Estimated by a model fitted to DFT

formula, theory, remark, result
Pd3Te2(110)/ScGe(001) stack, ML-predicted r²SCAN+rVV10, -, interface separation energy 2.26 J m-2
TiSi2(010) (Cmcm)/Ta3Al2C(100) stack, ML-predicted r²SCAN+rVV10, -, interface separation energy 3.96 J m-2
Sr3GeO(100)/YAlO3(100) stack, ML-predicted r²SCAN+rVV10, -, interface separation energy 1.16 J m-2
Ca(100)/Mo2B(001) stack, ML-predicted r²SCAN+rVV10, -, interface separation energy 2.5 J m-2
Ni3Si(110)/SrZnF4(101) stack, ML-predicted r²SCAN+rVV10, this method failed a lab check: work of separation, interface separation energy 1.3 J m-2
LaPt2(110)/Ar(111) stack, ML-predicted r²SCAN+rVV10, this method failed a lab check: work of separation, interface separation energy 0.16 J m-2
LaInO3(100)/TlBr(110) stack, ML-predicted r²SCAN+rVV10, -, interface separation energy 0.84 J m-2
I4/mmm TiAl3(001) on Immm V3B4(001), ML-predicted r²SCAN+rVV10, -, interface separation energy 4.13 J m-2
B13C2(01-12)/ZnGa2O4(111) stack, ML-predicted r²SCAN+rVV10, this method failed a lab check: work of separation, interface separation energy 3.95 J m-2
Pm-3m NdHg(111) on P21/c Ag2SiS3(001), ML-predicted r²SCAN+rVV10, this method failed a lab check: work of separation, interface separation energy 1.92 J m-2
TaN(10-11) (P-6m2)/MgO(100) stack, ML-predicted r²SCAN+rVV10, this method failed a lab check: work of separation, interface separation energy 1.01 J m-2
TiSi(001)/CoPt(001) stack, ML-predicted r²SCAN+rVV10, -, interface separation energy 4.14 J m-2
TaB2(10-12)/Pt2Ge(10-10) stack, ML-predicted r²SCAN+rVV10, -, interface separation energy 3.88 J m-2
Co2MnGa(110)/MgAu(111) stack, ML-predicted r²SCAN+rVV10, -, interface separation energy 2.47 J m-2
TaMoN(001)/YSb(100) stack, ML-predicted r²SCAN+rVV10, -, interface separation energy 1.1 J m-2
Ta2Si(112)/Ti3O(0001) stack, ML-predicted r²SCAN+rVV10, -, interface separation energy 4.85 J m-2
P213 PtAl(110) on P-4m2 AlGaAs2(100) [zincblende (110)], ML-predicted r²SCAN+rVV10, this method failed a lab check: work of separation, interface separation energy 1.9 J m-2
P42/mnm CrO2(100) on Im-3m W(110), ML-predicted r²SCAN+rVV10, -, interface separation energy 2.76 J m-2
1T'-MoTe2(001)/NbSb2(001) stack, ML-predicted r²SCAN+rVV10, -, interface separation energy 1.19 J m-2
Fm-3m Ag(111) on Im-3m Fe(110), ML-predicted r²SCAN+rVV10, -, interface separation energy 2.78 J m-2
ZrS2(0001)/ScAlN2(010) [wurtzite (10-10)] stack, ML-predicted r²SCAN+rVV10, -, interface separation energy 0.85 J m-2
Pt(111) coating on FeB-type HfSi(210), ML-predicted r²SCAN+rVV10, "this method has passed no lab check, and failed one on pairs that react", work of interfacial separation per unit area 4.78 J m-2
Cd(0001) coating on rock salt-type TiN(001), ML-predicted r²SCAN+rVV10, "this method has passed no lab check, and failed one on pairs that react", work of interfacial separation per unit area 0.94 J m-2
Pa-3 SrN2O6(100) on P-43m Cu3TaSe4(100), ML-predicted r²SCAN+rVV10, -, interface separation energy 0.39 J m-2
Ag(111)/CaMoO4(101) stack, ML-predicted r²SCAN+rVV10, this method failed a lab check: work of separation, interface separation energy 0.57 J m-2
W5Si3(100)/Ti3O(10-10) stack, ML-predicted r²SCAN+rVV10, -, interface separation energy 3.89 J m-2
AlInN2(100) [wurtzite (11-20)]/SrO2(001) stack, ML-predicted r²SCAN+rVV10, -, interface separation energy 1.05 J m-2
ZrIr3(111)/TaSi2(0001) stack, ML-predicted r²SCAN+rVV10, -, interface separation energy 5.31 J m-2
I4/mcm CoSn2(101) on Fm-3m NbN(100), ML-predicted r²SCAN+rVV10, -, interface separation energy 1.42 J m-2
Cu(100)/Hf3Ge2(110) stack, ML-predicted r²SCAN+rVV10, -, interface separation energy 3.59 J m-2
Ba3As14(010)/LaNbO4(110) stack, ML-predicted r²SCAN+rVV10, -, interface separation energy 0.43 J m-2
Fm-3m InTe(110) on P-3m1 Ag2BaS2(0001), ML-predicted r²SCAN+rVV10, this method failed a lab check: work of separation, interface separation energy 0.65 J m-2